These calculated values have been blurred a little, so none is exact

4H-carborundum (P63mc), Si_C–O_i pair by approximate DFT-HSE06 (remark: the host may rearrange around Si_C–O_i(+4); Si_C–O_i(+4) may not be converged) → transition level above valence band (+4/+2) 0.57 eV
m-hafnium(IV) oxide, La_Hf–Mg_Hf pair by approximate DFT-HSE06 (remark: the host may rearrange around La_Hf–Mg_Hf(-1)) → transition level above valence band (-1/-3) 2.19 eV